Neural-network predictions for materials that may not exist (not calculations).

We ran ML-r²SCAN on amorphous As61Mg39 oxide (remark: a learned potential made the glass) and found that its energy of formation is -2.28 eV atom⁻¹.

We ran ML-r²SCAN+rVV10 on non-crystalline (SiO2)0.509(In2O3)0.183(SrO)0.308 (remark: a learned potential made the glass) and found that its Young's modulus (Y) is 72 GPa.